Crystal, Space group, Case, Method, Remark, Result
Sr7Ga3N2, "Cmmm, no. 65", -, ML-DFT-r2SCAN, -, plasma frequency 2.29 eV
CsMnPb3O8, "P1, no. 1", -, ML-r2SCAN+U, -, hole mass 6.0 m_e
β-Al0.75In0.5Ga0.75O3–β-Al0.5Ga1.5O3 heterointerface (substrate: β-Al1.25Ga0.75O3(010)), -, -, an ML model of a dielectric-dependent hybrid with spin–orbit coupling, this method failed a lab check, electron barrier from the first layer into the second 0.69 eV
Ba6Cu3As3S5O, I4/mmm, -, ML-DFT-r2SCAN, -, shear modulus 28.5 GPa
Hf4SiN2Au, P-6m2, -, ML-DFT-r2SCAN, -, plasma frequency 3.95 eV
CsCr2Se4, "P2/m, no. 10", (001)-oriented surface, ML-r2SCAN+rVV10, -, work function 1.77 eV
Ba (110)/TiSi (110) (FeB structure) interface, -, -, ML-r2SCAN+rVV10, this method failed a lab check, work of separation 1.55 J/m²
tetragonal NbP (101) deposited on cubic SrF2 (111), -, -, ML-r2SCAN+rVV10 with HSE06 band edges, this method failed a lab check, electron barrier 2.74 eV
F-43m ZnSe(100) on P-4m2 YAlAs2(001) [zincblende (100)], -, -, ML-r2SCAN+rVV10, this method failed a lab check, work of separation 1.23 J/m²
AlAs0.875Sb0.125–Al0.4375Ga0.5625As0.3125P0.6875 heterointerface (substrate: In0.375Ga0.625As(001)), -, -, ML-HSE06 with spin–orbit coupling, this method failed a lab check, hole barrier from the first layer into the second -0.04 eV
SmNbSi, "P4/nmm, no. 129", -, ML-DFT-r2SCAN, -, formation energy -0.66 eV/atom
AlW7, "R-3m, no. 166", -, ML-DFT-r2SCAN, -, shear modulus 143 GPa